lanthanum scandate/strontium hafnate heterojunction on LaSc$_{0.5}$In$_{0.5}$O$_{3}$(001); an ML model of a dielectric-dependent hybrid+SOC (remark: this method failed a lab check); VBO (LaScO$_{3}$ relative to SrHfO$_{3}$) 0.53 eV
calcium hafnate/BiGa$_{0.25}$Al$_{0.75}$O$_{3}$ heterojunction on La$_{0.5}$Y$_{0.5}$AlO$_{3}$(001); an ML model of a dielectric-dependent hybrid+SOC (remark: this method failed a lab check); VBO (CaHfO$_{3}$ relative to BiAl$_{0.75}$Ga$_{0.25}$O$_{3}$) -1.16 eV
KSb$_{0.5}$Ta$_{0.5}$O$_{3}$/CaTi$_{0.25}$Zr$_{0.75}$O$_{3}$ heterojunction on NdGaO$_{3}$(001); an ML model of a dielectric-dependent hybrid+SOC (remark: this method failed a lab check); VBO (KTa$_{0.5}$Sb$_{0.5}$O$_{3}$ relative to CaZr$_{0.75}$Ti$_{0.25}$O$_{3}$) -0.49 eV
calcium hafnate/YIn$_{0.75}$Al$_{0.25}$O$_{3}$ heterojunction on Sr$_{0.5}$Pb$_{0.5}$SnO$_{3}$(001); an ML model of a dielectric-dependent hybrid+SOC (remark: this method failed a lab check); VBO (CaHfO$_{3}$ relative to YAl$_{0.25}$In$_{0.75}$O$_{3}$) -0.56 eV